formula	symmetry	functional	result
Ag3Al2O4	R-3m	ML-r2SCAN	cohesive energy per atom 4.92 eV/atom
Be1 Cd4 Se4 Te2	#9	ML-r²SCAN+rVV10 and r²SCAN	Fröhlich coupling constant α for holes 1.16